Po3S4 in P2/m; ML-r2SCAN meta-GGA; unscreened plasma energy of free electrons: 3.2 eV
IrPdTa6 in I4/mmm; ML-r2SCAN meta-GGA; unscreened plasma energy of free electrons: 4.3 eV
Al4Zn2Ga3Fe13Pt2 in P-6m2; ML-r2SCAN meta-GGA; unscreened plasma energy of free electrons: 4.0 eV
In5Pd6Ti in Cmmm; ML-r2SCAN meta-GGA; unscreened plasma energy of free electrons: 3.9 eV
Ga4Re3V in Pmm2; ML-r2SCAN meta-GGA; unscreened plasma energy of free electrons: 3.4 eV
CGaTa3 in Cmcm; ML-r2SCAN meta-GGA; unscreened plasma energy of free electrons: 3.4 eV
Al2Ba9Hg in P4/mmm; ML-r2SCAN meta-GGA; unscreened plasma energy of free electrons: 1.7 eV
Sn2SrY2 in P4/mbm; ML-r2SCAN meta-GGA; unscreened plasma energy of free electrons: 2.0 eV